Rough figures, taken from calculations and perturbed at random.

Using approximate hybrid DFT (HSE06), we find that the metastable (7+/6+) thermodynamic transition level above the valence band edge for Ge on Zr's site next to N on O's site in monoclinic ZrO2 (P21/c) (remark: the host may rearrange around Ge_Zr–N_O(+7); Ge_Zr–N_O(+7) may not be converged) is about 0.96 eV.
Evaluating the metastable (2+/1+) thermodynamic transition level above the valence band edge for the Lu_Hf–Sr_Hf pair in baddeleyite-type HfO2 (remark: the host may rearrange around Lu_Hf–Sr_Hf(+2)) with approximate hybrid DFT (HSE06) gives 0.36 eV.
For the Hf_In–O_i pair in GaInO4Zn (P2/m, #10, an ordered alloy), the metastable (1+/0) thermodynamic transition level above the valence band edge at the approximate hybrid DFT (HSE06) level of theory is 2.64 eV.
For the metastable (4+/3+) thermodynamic transition level above the valence band edge of the O_C–O_C pair in 4H-CSi (remark: O_C–O_C(+4) may not be converged), approximate DFT (r2SCAN) yields 0.63 eV.
For the S_O–Zr_Ga pair in β-Ga2O3 (C2/m, #12), the metastable (2+/1+) thermodynamic transition level above the valence band edge at the approximate hybrid DFT (HSE06) level of theory is 0.38 eV.
The approximate hybrid DFT (HSE06) result for the metastable (3+/2+) thermodynamic transition level above the valence band edge of the P_Ge–V_O pair in quartz-type GeO2 (remark: P_Ge–v_O(+3) has rearranged away from the named sites; P_Ge–v_O(+3) may not be converged) is about 3.75 eV.
The value we adopt for the approximate hybrid DFT (HSE06) metastable (1-/2-) thermodynamic transition level above the valence band edge of O on N's site next to interstitial N in wurtzite AlN (P63mc) (remark: O_N–N_i(-2) has rearranged away from the named sites) is about 2.96 eV.
The metastable (1-/2-) thermodynamic transition level above the valence band edge for F on O's site next to La on Hf's site in monoclinic HfO2 (P21/c), according to approximate hybrid DFT (HSE06), is 5.7 eV.
The approximate hybrid DFT (HSE06) value of the metastable (0/1-) thermodynamic transition level above the valence band edge for the O_N–Si_B pair in hexagonal BN is about 5.3 eV.
The metastable (1+/0) thermodynamic transition level above the valence band edge obtained with approximate hybrid DFT (HSE06) for C on As's site next to C on As's site in CuAu-I ordered InGaAs2 (P-4m2, an ordered alloy) (remark: the host may rearrange around C_As–C_As(0)) is about 0.65 eV.
For Mg on Sc's site next to a vacancy of Sc in cubic Sc2O3 (Ia-3), the metastable (1-/2-) thermodynamic transition level above the valence band edge expected from approximate hybrid DFT (HSE06) is about 2.97 eV.
In the approximate DFT (r2SCAN) description of the N_O–V_O pair in rutile O2Sn (P42/mnm, #136) (remark: N_O–v_O(+6) may not be converged; the host may rearrange around N_O–v_O(+6)), the metastable (6+/5+) thermodynamic transition level above the valence band edge is -0.4 eV.
Approximate PBE0 | the N_O–Ti_Hf pair in ordered Hf0.5Zr0.5O2 (Pc, #7, an ordered alloy) | metastable (2+/1+) thermodynamic transition level above the valence band edge | about 2.10 eV
